Learned estimates of DFT results for possibly hypothetical materials (not calculations)

crystal, symmetry, theory, predicted E_gap [eV]
ZrCoSi, Imm2, ML-r²SCAN, 0.0
Ba2CrIn, I4/mmm, ML-r²SCAN, 0.0